Machine-learning estimates, not calculations

1. Si2N2O, C_i^0, orthorhombic: estimated HSE06 migration barrier 1.66 eV
2. AlN (P63mc), vacancy-assisted S on N sites (with V_N) with charge 0, wurtzite: ML-predicted HSE06 migration barrier 5.21 eV
3. rutile TiO2, Cr on interstitial sites, q = +2: ML-predicted HSE06 migration enthalpy 1.23 eV
4. BeO, P atom at an interstitial site carrying total charge -1, wurtzite: estimated HSE06 migration energy 1.62 eV
5. 3C-SiC, Ni(C) diffusing via V(C) carrying total charge 0: estimated r2SCAN migration barrier 5.14 eV
6. ZnSe (F-43m), Zr_int carrying total charge +1, zinc-blende: estimated r2SCAN migration energy 1.46 eV
7. rhombohedral YOF, +6 state of W_int: ML-predicted HSE06 energy barrier for diffusion (excluding formation) 2.73 eV
8. diamond, Zr on interstitial sites, q = +1: estimated HSE06 energy barrier for diffusion (excluding formation) 2.36 eV
9. hcp Ru, Y on Ru moving with a neighbouring V_Ru: ML-estimated r2SCAN hopping barrier for long-range diffusion 2.63 eV
10. Ag, I_Ag-V_Ag pair, fcc: ML-predicted r2SCAN activation energy for migration 0.69 eV
11. ZnS (F-43m), Co migration by the interstitial mechanism, zinc-blende, charge +3: surrogate HSE06 migration energy 1.05 eV
12. Al2O3 (R-3c), As_O–V_O pair with charge -1, corundum: ML-predicted r2SCAN migration enthalpy 4.78 eV
13. Y3Al5O12 (Ia-3d), interstitial nickel diffusion, garnet, charge +3: ML-HSE06 hopping barrier for long-range diffusion 0.83 eV
14. hafnon, HfSiO4, interstitial Mn atom, q = +3: ML-estimated HSE06 long-range migration barrier 0.68 eV
15. Cu2O, S interstitial in charge state 0, cuprite: ML-predicted r2SCAN migration barrier 0.5 eV
16. SnO2 (P42/mnm), Fe on the Sn site paired with a Sn vacancy in charge state -4, rutile: estimated HSE06 migration energy 2.58 eV